formula & space group & theory & spin splitting of the conduction band [meV] \\
\hline
C5H4O2P2 & P21/m & ML-r²SCAN+SOC & 0.0 \\
CaSrS2 & I4_1/amd, tetragonal & ML-r²SCAN+SOC & 0.0 \\
Cr6H25C37N3O5 & P-1 & ML-r²SCAN+SOC & 0.0 \\
RbCdRhBr6 & P312 & ML-r²SCAN+SOC & 7.8 \\
lithium metaniobate (LiNbO3) & R-3c, rhombohedral & ML-r²SCAN+SOC & 0.0 \\
Yb2O6Se & C2/c, monoclinic & ML-r²SCAN+SOC & 0.0 \\
Ba2SiTe5 & Cm, monoclinic & ML-r²SCAN+SOC & 22.6 \\
Rb4As2O7 & C2/m & ML-r²SCAN+SOC & 0.0 \\